Surrogate-model predictions for known or invented materials.

[ML-r2SCANh] hexagonal Ag2PdO3 (space group No. 185): formation energy = -0.27 eV/atom
[ML-r2SCAN+rVV10] orthorhombic TlRbAg2HfTe4 (space group No. 36): formation energy = -0.64 eV/atom
[ML-optB86b-vdW] Sc4AlIn3O12 (space group Cmce): formation energy = -2.89 eV/atom
[ML-r2SCAN+rVV10] Ag2GeSeS2 (space group Imm2): formation energy = -0.24 eV/atom
[ML-r2SCAN meta-GGA] cubic Hf6TiZn4Pd (space group No. 227): formation energy = -0.26 eV/atom
[ML-r2SCAN meta-GGA] hexagonal BaRuW (space group No. 189): formation energy = 0.26 eV/atom
[ML-r2SCAN+rVV10] tetragonal Ta2VSe2S4 (space group No. 83): formation energy = -1.05 eV/atom
[ML-r2SCAN+rVV10] tetragonal BeCdSn2Sb4 (space group No. 82): formation energy = -0.03 eV/atom